# Properties predicted by machine learning

| Compound | Space group | Case | Functional | Remark | Result |
|---|---|---|---|---|---|
| SnC5ONH4SCl | #2 | - | ML-r2SCAN+rVV10 | - | shear modulus 6.2 GPa |
| (110)-oriented Al2SnTe surface | #122 | - | ML-r2SCAN+rVV10 | - | ionization energy 4.87 eV |
| (041)-oriented GeY2 surface | #63 | - | ML-PBEsol | - | work function 3.16 eV |
| P63/mmc WS2(0001) on Cmc21 SrBi2Ta2O9(100) | - | - | ML-r2SCAN+rVV10 | this method failed a lab check | work of separation 0.30 J/m² |
| Be5Fe2Se5Te3 | #167 | selenium vacancy diffusion, ion charge: 1, path: the easiest | ML-r2SCAN on a learned potential's paths | - | migration barrier 1.84 eV |
| BBaNO2PtSr2 | #129 | - | ML-HSE06 | - | estimated band gap 0.10 eV |
| Au7Bi2Cr2Pd7 | #59 | - | ML-PBEsol | - | phonon-limited resistivity at 300 K 28.2 μΩ cm |
| GaNSc2Zr | #123 | - | ML-r²SCAN | - | plasma frequency 3.74 eV |
| Co7Cu4Ga2O16Ti | #73 | absolute temperature 300 K | ML-r2SCAN+U | - | isotopically pure lattice thermal conductivity 8.1 W/(m K) |
| amorphous Al53Si47 oxynitride with 37% N | - | - | ML-r²SCAN | a learned potential made the glass | static dielectric constant 7.9 |
| InGaAs (50% In)/AlSb interface, pseudomorphic on InP(001) | - | - | ML-HSE06+SOC | this method failed a lab check | hole barrier from the first layer into the second -0.43 eV |
| Co2Zn3 | #164 | - | ML-LDA | - | bulk modulus 155 GPa |
| GaO6Y3 | #36 | - | ML-r2SCAN+rVV10 | - | static dielectric constant 13.1 |
| K2PrS4Sb | #162 | - | ML-r2SCAN+rVV10 and HSE06 | - | electronic permittivity 6.02 |
| hexagonal Dy (10-10) contact to cubic InSb (100) | - | - | ML-r2SCAN+rVV10 with HSE06 band edges | this method failed a lab check; 4f levels left out | electron barrier -0.15 eV |
| lithiotantite (LiO8Ta3) | - | titanium replacing tantalum (TiTa) | an ML model of the study of a defect (r2SCAN, against HSE06's band edges) | further charges may be stable | defect's formation energy in mid-gap, under the growth that favours it 0.43 eV |
| iron diselenide (FeSe2) | #58 | titanium replacing selenium (TiSe) | ML-HSE06 | further charges may be stable | transition level above valence band (+1/0) 0.64 eV |
| monolayer GaSe on Cu3Au(111) | - | - | ML-r2SCAN+rVV10 | - | unrelaxed work of separation 0.56 J/m² |
| Ni(001) on InTaO4(−111) (wolframite structure) | - | - | ML-r2SCAN+rVV10 with HSE06 band edges | - | electron barrier 2.01 eV |
| KTi5O4Te2 | P4/mmm | neutral O vacancy, O-rich | ML-r²SCAN | - | formation energy 5.93 eV |
| GaAsSb (43.75% Sb)/InGaAs (50% In) interface, pseudomorphic on AlAs0.6875Sb0.3125(001) | - | - | ML-HSE06+SOC | this method failed a lab check | electron barrier from the first layer into the second -0.43 eV |
| Si (100) with a ScGa2 overlayer, with La segregation | - | - | ML-r²SCAN | - | interface energy 0.49 J/m² |
| (10-10)-oriented PTe26Zr27 surface | #187 | - | ML-r²SCAN | - | surface energy 0.98 J/m² |
| C8H4F3N | P21/c | F vacancy | ML-DD-RSH-CAM | further charges may be stable | transition level above valence band (+1/0) 2.48 eV |